Machine-learning estimates, not calculations

formula; functional; remark; work of separation W_sep [J/m2]
I4/mcm CoSn2(101) on P63/mmc MnBi(10-10); ML-predicted r2SCAN+rVV10; -; 1.3
P4/mmm NbIr(100) on a P6₃/mmc Mg(0001) substrate; ML-predicted r2SCAN+rVV10; -; 3.5
P4/mmm FePt(101) on an I4/mmm CaO₂(001) substrate; ML-predicted r2SCAN+rVV10; this method failed a lab check: work of separation; 3.7
Y(0001)/cubic perovskite-structured KMgF₃(110) interface; ML-predicted r2SCAN+rVV10; this method failed a lab check: a work of adhesion's change between two substrates; 0.9
R3̄m SrCN₂(011̄2) on a Fm3̄m KCl(110) substrate; ML-predicted r2SCAN+rVV10; -; 0.4
R3̄m RbDyS₂(0001) on a Fm3̄m MgO(100) substrate; ML-predicted r2SCAN+rVV10; -; 0.2
Pm3̄m ScAl₃(100) on a Pnma BiCuS₂(001) substrate; ML-predicted r2SCAN+rVV10; this method failed a lab check: work of separation; 1.7
Fm3̄m Ir(100) on a Pnma BaCO₃(001) substrate; ML-predicted r2SCAN+rVV10; this method failed a lab check: work of separation; 0.5
P4/mbm Nb₃Si₂(100) on an I4/mmm RbAgO(110) substrate; ML-predicted r2SCAN+rVV10; this method failed a lab check: work of separation; 1.7
P-6m2 TaN(10-10) on Pnma GaO2H(100); ML-predicted r2SCAN+rVV10; this method failed a lab check: work of separation; 1
P2₁3 ZrOS(110) on a Pnma YScO₃(001) substrate; ML-predicted r2SCAN+rVV10; -; 2
R32 Ni₃S₂(213̄1) on a Pn3̄m SiC₂N₄(111) substrate; ML-predicted r2SCAN+rVV10; this method failed a lab check: work of separation; 0.6
P6₃/mcm Sc₅Ge₃(101̄0) on a Pnma CoB(110) substrate; ML-predicted r2SCAN+rVV10; -; 4.2
Fm-3m Co2MnSi(111) on P-3m1 Ta2C(10-10); ML-predicted r2SCAN+rVV10; -; 5.2
Pm3̄n Nb₃Au(110) on an Im3̄m Cs(110) substrate; ML-predicted r2SCAN+rVV10; -; 1
F4̄3m BN(100) on a R3̄c Ga₂O₃(011̄2) substrate; ML-predicted r2SCAN+rVV10; -; 4.3
Fm3̄m HfO₂(110) on an I4₁/a CaZnF₄(001) substrate; ML-predicted r2SCAN+rVV10; -; 1.4
P4/mmm FeNi(001) on Pmc21 AlInN2(100) [wurtzite (11-20)]; ML-predicted r2SCAN+rVV10; this method failed a lab check: work of separation; 3
P4/mbm YB4(100) on P63/mmc YSF(0001); ML-predicted r2SCAN+rVV10; this method failed a lab check: work of separation; 1.5
I4̄2m Cu₂ZnGeSe₄(001) on a F4̄3m BeTe(100) substrate; ML-predicted r2SCAN+rVV10; -; 1
Pnma SrNbO₃(101) on an I4₁/amd Sn(110) substrate; ML-predicted r2SCAN+rVV10; -; 1.3
I41md NbAs(001) on I4/m Hf5Te4(110); ML-predicted r2SCAN+rVV10; -; 2.5
Pm3̄m Sr₃BiN(110) on a R3̄m KPrS₂(101̄4) substrate; ML-predicted r2SCAN+rVV10; -; 0.7
Pnma GdAlO₃(001) on a Pnma LaGaO₃(001) substrate; ML-predicted r2SCAN+rVV10; -; 3.3